These calculated values have been blurred a little, so none is exact

Formula	Space group	Case	Theory	Remark	Result
diamond-cubic Ge	Fd-3m	B on Ge's site next to interstitial O	approximate HSE06	-	binding energy of the neutral pair 0.91 eV
monoclinic HfO2	P21/c	nearest-neighbour pair of a single Sn atom replacing Hf and substitutional Mg on the Hf site	approximate HSE06	the host may rearrange around Mg_Hf–Sn_Hf(+1); a lower state of Mg_Hf–Sn_Hf(+1) may be missing	charge transition level (+1/0) below the conduction band minimum 4.95 eV
C	Fd-3m	nearest-neighbor pair of interstitial H and substitutional Si on the C sublattice	approximate HSE06	Si_C–H_i(0) is lower with its parts further apart	association energy for Si_C(0) + H_i(0) → Si_C–H_i(0) -0.32 eV
α-Al2O3	-	substitutional chlorine on the oxygen sublattice next to a nitrogen atom occupying an oxygen site	approximate HSE06	-	association energy for Cl_O(+1) + N_O(-1) → Cl_O–N_O(0) 0.7 eV
tetragonal SrTiO3	-	Nb on the Ti sublattice immediately neighbouring the V_Sr defect	approximate HSE06	sensitive to the host's soft mode; the perfect host can distort, which the reference lacks; the host may rearrange around Nb_Ti–v_Sr(+2); a lower state of Nb_Ti–v_Sr(+2) may be missing	thermodynamic charge transition level (+2/-1) from the valence band 1.09 eV
Hf0.5Zr0.5O2 in hafnia's polar orthorhombic form, with Hf and Zr in alternate (001) planes	-	nearest-neighbor pair of a missing O atom and Sc in place of one Hf atom	approximate HSE06	-	+2/+1 level, VBM-referenced 0.28 eV
fluorite-type NiSi2	-	Mo_Ni–V_Ni complex	approximate r2SCAN	In r2SCAN the search met a form with two or more host atoms on other elements' sites, 2.7 eV under the path's top; The r2SCAN search in 96 sites also met a path whose top is at only about 2.5 eV	diffusion barrier (in all three dimensions) 2.79 eV
In2O3	-	mobile interstitial P carrying total charge +5, bixbyite	approximate r2SCAN	r2SCAN's barrier changed by -0.57 eV from the smaller supercell to the larger, so it may not be converged in the cell's size	energy barrier for diffusion (excluding formation) (in all three dimensions) 2 eV
alpha-GaN	-	carbon substituting for gallium next to lithium in place of one gallium atom	approximate HSE06	-	+1/0 level, VBM-referenced 0.19 eV
4H-SiC	-	nearest-neighbor pair of interstitial oxygen and titanium at a silicon site	approximate HSE06	-	CBM-referenced depth of ε(0/-2) 0.46 eV
wurtzite AlN	P63mc	Ga on Al's site next to a vacancy of N	approximate HSE06	-	binding energy for Ga_Al(0) + v_N(-2) → Ga_Al–v_N(-2) 1.1 eV
Si2N2O	-	Zr in interstitial configuration [+2], orthorhombic, unpaired electrons: 2	approximate r2SCAN	-	migration barrier (along [0 0 1]) 1.28 eV